Machine-learning estimates for possibly hypothetical materials (not first-principles results)

We ran ML-r²SCAN+rVV10 with HSE06 band edges on P42/mnm GeO2(100) on Cmc21 K2S3(110) and found that its VBM of GeO<sub>2</sub> relative to K<sub>2</sub>S<sub>3</sub> is -3.14 eV.
When the cubic Cs<sub>2</sub>GeF<sub>6</sub>(110)/cubic AlAs(110) heterointerface is calculated with ML-r²SCAN+rVV10 with HSE06 band edges, the VBM of Cs<sub>2</sub>GeF<sub>6</sub> relative to AlAs is -6.01 eV.
When P4mm BaTiO3(210) on Pm-3m TlBr(100) is calculated with ML-r²SCAN+rVV10 with HSE06 band edges, the VBM of BaTiO<sub>3</sub> relative to TlBr is -0.94 eV.
We ran ML-r²SCAN+rVV10 with HSE06 band edges on the cubic InP(110)/cubic BeSe(110) heterointerface and found that its VBM of InP relative to BeSe is 0.59 eV.
We ran ML-r²SCAN+rVV10 with HSE06 band edges on the defect chalcopyrite ZnIn<sub>2</sub>Te<sub>4</sub>(100)/MoSi2-type OsAl<sub>2</sub>(001) heterointerface and found that its VBM of ZnIn<sub>2</sub>Te<sub>4</sub> relative to OsAl<sub>2</sub> is 0.09 eV.
When Pnma LaAsTe(101) on P4mm BaTiO3(100) is calculated with ML-r²SCAN+rVV10 with HSE06 band edges, the VBM of LaAsTe relative to BaTiO<sub>3</sub> is 3.25 eV.
When the cubic ZnSe(110)/rhombohedral AlF<sub>3</sub>(01-12) heterointerface is calculated with ML-r²SCAN+rVV10 with HSE06 band edges, the VBM of ZnSe relative to AlF<sub>3</sub> is 6.41 eV.
When the phase III KNO<sub>3</sub>(11-20)/defect chalcopyrite ZnIn<sub>2</sub>Se<sub>4</sub>(100) heterointerface is calculated with ML-r²SCAN+rVV10 with HSE06 band edges, the VBM of KNO<sub>3</sub> relative to ZnIn<sub>2</sub>Se<sub>4</sub> is -1.38 eV.
We ran ML-r²SCAN+rVV10 with HSE06 band edges on the trigonal MgBr<sub>2</sub>(0001)/rhombohedral IrF<sub>3</sub>(10-11) heterointerface, lattice match 2 and found that its VBM of MgBr<sub>2</sub> relative to IrF<sub>3</sub> is -2.00 eV.
We ran ML-r²SCAN+rVV10 with HSE06 band edges on Pnma SrCO3(001) on C2/m NiPS3(001) and found that its VBM of SrCO<sub>3</sub> relative to NiPS<sub>3</sub> is 0.65 eV.
We ran ML-r²SCAN+rVV10 with HSE06 band edges on Pn-3m SiC2N4(100) on I4/mmm Sr4As2O(001) and found that its VBM of SiC<sub>2</sub>N<sub>4</sub> relative to Sr<sub>4</sub>As<sub>2</sub>O is -2.91 eV.
We ran ML-r²SCAN+rVV10 with HSE06 band edges on the orthorhombic AlInN<sub>2</sub>(100) [wurtzite (11-20)]/sodalite-type Ca<sub>4</sub>Al<sub>6</sub>O<sub>13</sub>(100) heterointerface and found that its VBM of AlInN<sub>2</sub> relative to Ca<sub>4</sub>Al<sub>6</sub>O<sub>13</sub> is 1.99 eV.